Cu6B5Te4Pd15Au10 (I4/mmm) by ML-r²SCAN => C12 103 GPa
Zr4BP (P4/mcc) by ML-r²SCAN => C12 77 GPa
Mg2Pd9Ga (P4/mmm) by ML-r²SCAN => C12 144 GPa
Mg4OAu2 (R-3m) by ML-r²SCAN => C12 70 GPa
Sr2MgZn3Si4 (P-4m2) by ML-r²SCAN => C12 42 GPa
Mg4Zr15V8Pd3 (P6/mmm) by ML-r²SCAN => C12 72 GPa
C26H31N3O6 (P1) by ML-r²SCAN => C12 9 GPa
Ti5Sn2C3 (R-3m) by ML-r²SCAN => C12 84 GPa
Pd3Ru (Pnma) by ML-r²SCAN => C12 168 GPa
YCoAgSi2 (I-4m2) by ML-r²SCAN => C12 64 GPa
ZnRu2O5 (P63/mmc) by ML-r2SCAN+U => C12 143 GPa
AsMnSeS (R3m) by ML-r²SCAN => C12 28 GPa
Sc6Co9Au11 (Pm-3m) by ML-r²SCAN => C12 114 GPa
Sr2Zn2GaF12 (P-1) by ML-r²SCAN => C12 43 GPa
SrTeSe3 (Pnma) by ML-r2SCAN+rVV10 => C12 26 GPa
Fe2MoCu (Fm-3m) by ML-r²SCAN => C12 167 GPa
Ni4AuHf3 (P4/mmm) by ML-r²SCAN => C12 151 GPa
Mg3Ta6V8Au3 (P4/mmm) by ML-r²SCAN => C12 80 GPa
AlPdZn4 (I4mm) by ML-r²SCAN => C12 82 GPa
CdGeTeSe (R3m) by ML-r2SCAN+rVV10 and r2SCAN => C12 32 GPa
SrPt6Si4 (P-6m2) by ML-r²SCAN => C12 160 GPa
La5Ge3 (I4/mcm) by ML-r²SCAN => C12 34 GPa
Ca2SnSe4 (Pbam) by ML-r2SCAN+rVV10 => C12 35 GPa
CaIr2Al9 (I41/amd) by ML-r²SCAN => C12 79 GPa